# Estimates from a network trained on simulations for materials that may not exist (not calculations)

AlBa₃H₂NO₃(0 1 0) surface [No. 64], from the bulk band edges
functional: ML-HSE06
ionization energy: 3.5 eV

M'-type ytterbium orthotantalate(1 0 1) surface, from the bulk band edges
functional: ML-r²SCAN
ionization energy: 6.8 eV

CuScS2 [P2/m], (111) surface, from the bulk band edges
functional: ML-r²SCAN
ionization energy: 5.0 eV

AgBiO₂(0001) surface [No. 166], from the bulk band edges
functional: ML-r²SCAN
ionization energy: 4.2 eV

Mg₂P₂Yb(101̄2) surface [No. 164], from the bulk band edges
functional: ML-HSE06
ionization energy: 3.9 eV

ordered MgTe₀.₈Se₀.₂(0001) surface [No. 156], from the bulk band edges
functional: ML-r²SCAN+rVV10
ionization energy: 6.1 eV

ZnGeSb2 [I-42d], (110) surface, from the bulk band edges
functional: ML-HSE06
ionization energy: 4.7 eV

AgCs₃K₂Sb₂(011̄2) surface [No. 166], from the bulk band edges
functional: ML-r²SCAN+rVV10
ionization energy: 2.1 eV

Ge₅O₂S₃(101̄0) surface [No. 194], from the bulk band edges
functional: ML-r²SCAN+rVV10
ionization energy: 5.1 eV

BaCrF5 [C2/c], (001) surface, from the bulk band edges
functional: ML-r²SCAN+U
ionization energy: 6.2 eV

FeV2O6 [C2/m], (201) surface, from the bulk band edges
functional: ML-r²SCAN
ionization energy: 6.7 eV

CaMg₂O₄Zn(1 0 1) surface [No. 1], from the bulk band edges
functional: ML-r²SCAN
ionization energy: 5.0 eV